Estimates, from a fitted model

For each compound: ML-estimated hardness [GPa]; ML-estimated bulk modulus B [GPa]; ML-estimated formation enthalpy [eV/at.]; ML-estimated linear thermal expansion coefficient [10⁻⁶/K]; ML-estimated point of fusion [K]
Cs₂Si₂S₅: 1.25 14.2 -1.27 25.3 894
CoTe₀.₉O₀.₁: 4.09 63 -0.25 14.7 1204
EuNi₃B: 5.2 132 -0.35 11.9 1451
Ta₀.₈₆Zr₀.₁₄C: 22.7 323 -0.78 7.1 3801
InCuGeTe4: 2.22 31.9 -0.25 10.1 908
KB: 1.90 17.1 0.08 27.9 1031
SnV₅: 5.2 159 -0.12 9.6 1679
Zn₃Si₂Cl₂O₆: 4.74 62 -2.36 8.5 1340
Si₁.₁Ni₀.₉₄Pt₀.₀₆: 5.0 169 -0.46 11.8 1263
GdSiGeAu₂: 3.14 110 -0.55 13.7 1398
monoclinic Ga₄Ir₃ (C2/m, #12): 7.4 198 -0.46 10.3 1499
CdLaCuS3: 2.37 60 -1.35 12.9 1320
HgSbSe: 1.05 28.9 -0.18 20.3 711
AsRh₂: 5.6 197 -0.47 9.8 1699
cubic V₇Ir (Pm3̄, #200): 6.6 208 -0.27 8.1 1992
Lu₀.₁Ni₀.₉: 4.00 169 -0.22 12.0 1671
tetragonal TiV₁₂ (I4/mmm, #139): 3.43 159 -0.04 8.8 1939
hexagonal Ti₂Al₀.₈Sn₀.₂C (P6₃/mmc, #194): 5.5 143 -0.76 8.9 2173
SrCu₃Zr₄O₁₂: 11.1 186 -2.86 8.1 2076
La₆Ga₄Pd₁₃: 4.33 97 -0.86 13.3 1352
ZrNbTe: 4.03 56 -0.67 10.8 2051
zirconium monogermanide: 8.0 130 -0.92 9.9 2258
Y₂Pd₅BIr: 5.5 157 -0.79 11.2 1645
Li₄PbSe₄: 1.44 25.8 -0.97 21.9 908
Co₂PdAs: 4.40 171 -0.21 13.9 1235
Cu₀.₁Ni₀.₉₄Si₁.₉₃: 10.2 150 -0.29 11.5 1294